{"formula": "SrBaNi2In2", "sg": "P-3m1", "xc": "ML-r2SCAN", "rms Fermi velocity [×10⁵ m/s]": 4.46}